None of the values below was calculated or measured; each is a machine-learned estimate of what the named method would yield. Some random noise has been added.

With ML-predicted DFT (r2SCAN), the minimum segregation energy (interface minus semiconductor interior, at the most favourable site) for the lithium interstitial at the Sr5Ge3/SiGe(100) interface (remark: an idealized interface) is -0.3 eV.
In the case of a chromium–hydrogen defect pair (Cr_N–H_i) in disilicon dinitride oxide (Cmc2_1, No. 36), the E_bind for neutral defects (positive if bound) from ML-predicted hybrid DFT (HSE06) is about 3.8 eV.
The value we adopt for the ML-predicted hybrid DFT (HSE06) E$_{bind}$ for neutral defects (energy released on pairing) of Al on Ge's site next to Fe on Si's site in zinc-blende SiGe (F-43m, an ordered alloy) is 0.12 eV.
At the ML-predicted hybrid DFT (HSE06) level, the incremental binding energy (separate cluster and interstitial minus the combined complex, all neutral) for the silver interstitial held at a monovacancy with three Be substituted in its first shell in diamond cubic Si (Fd-3m) is about 3.68 eV.
For Ag(111)/Ta-terminated TaB2(0001) with 12.1 chlorine atoms per square nanometre between film and substrate (remark: not checked against measurements), the relaxed work of separation (cost per unit area of detaching the film, with the impurity on the more favourable face) at the ML-predicted DFT (r2SCAN) level of theory is 0.1 J m-2.
The table lists the ML-predicted DFT (r2SCAN) bulk-to-interface transfer energy (dopant energy at the best interface site minus that in the semiconductor) for an interstitial sulfur atom placed at the a-HfSiO4-on-Si(100) interface (remark: an idealized interface; a learned potential made the glass) as about -2.4 eV.
Based on ML-predicted r2SCAN+rVV10, the work of adhesion (energy per area to part the interface into relaxed surfaces, leaving the impurity where the energy is lower) for the Pb(001)/LaB6(111) boundary decorated with 1.08 ML of oxygen (remark: this method has passed no lab check, and failed one on pairs that react) is estimated at 0.3 J m-2.
The ML-predicted r2SCAN+rVV10 prediction for the relaxed separation energy per unit area of Pd2Si(11-21) coated with Sn(100), with chlorine at 12.2 atoms per nm² at the boundary (remark: this method has passed no lab check, and failed one on pairs that react) is 1.0 J m-2.
For the binding energy of the complex (positive if bound) for neutral pair from neutral constituents for a substitutional Bi impurity at the As site complexed with a H interstitial defect in zinc-blende aluminum arsenide, the ML-predicted hybrid DFT (HSE06) value is 0.8 eV.
The ML-predicted hybrid DFT (HSE06) result for the pair binding energy (energy released on pairing) for neutral pair from neutral constituents of an aluminum–chlorine defect pair (Al(i)–Cl(P)) in ZB InP is 0.65 eV.
ML-predicted DFT (r2SCAN) | the Ta2C/Si(100) interface with indium on a host lattice site (remark: an idealized interface) | interface segregation energy (lowest-energy interface site minus semiconductor bulk site) | about -1.0 eV
In the ML-predicted DFT (r2SCAN) description of an extra chlorine atom between lattice sites at the junction of ZrSi2 and Si(110) (remark: an idealized interface), the interfacial dopant segregation energy is -4.1 eV.
The ML-predicted hybrid DFT (HSE06) prediction for the interstitial trapping energy (energy before capture minus energy after, neutral charge states throughout) of the oxygen interstitial added to a vacant site bordered by one S in substitutional positions in Ge is 1.8 eV.
The table lists the ML-predicted hybrid DFT (HSE06) neutral binding energy (referenced to the two isolated neutral defects, positive if pairing is favoured) for one niobium atom in place of a host Te atom as a nearest neighbour of one vanadium atom adsorbed on the sheet in 1L MoTe2 as 0.3 eV.
